Estimates, from a fitted model

compound | ML-estimated band gap [eV]
Sn2DyS2I3 = 1.73
AgOSSc = 2.49
Li2CoGe3Se8 = 1.83
Ba3Ge1.5Se8Bi1.5 = 1.43
InI2.5Br0.5 = 2.43
In14.6Yb11.4S38 = 1.67
Rb2InAgBr6 = 2.41
Sm3TaSi2Se8Cl6 = 1.96
Na4Zn(WSe3)2 = 1.55
TlCrHg3Se3S3 = 1.40
MgZnHg2S4 = 2.06
Ca2InSb0.9Bi0.1O6 = 3.70
Cu3KSn1.94N0.06O6 = 2.19
EuTl2SiSe4 = 1.73
Cs2Li2TiS4 = 3.09
Ca0.25Ba0.75TiO3 = 3.39
InCuSiSe4 = 1.95
PbSb0.75P0.25O2Br = 2.91